Machine-learning estimates, not calculations

Calculations on orthorhombic NiGe(001)/tetragonal ZnF₂(100) with surrogate r2SCAN+rVV10 (remark: this method failed a lab check: work of separation) yield a work of separation W_sep of 0.7 J/m2.
Calculations on B₂₇-TiB(101)/cubic AuZn(111) with surrogate r2SCAN+rVV10 yield a work of separation W_sep of 3.5 J/m2.
With surrogate r2SCAN+rVV10, we obtain for hexagonal Ta₂AlC(0001)/orthorhombic PbO(100) (remark: this method failed a lab check: work of separation) a work of separation W_sep of 1.3 J/m2.
Calculations on hexagonal Cr₂AlC(0001)/pyrochlore Bi₂Ru₂O₇(111) with surrogate r2SCAN+rVV10 yield a work of separation W_sep of 3.6 J/m2.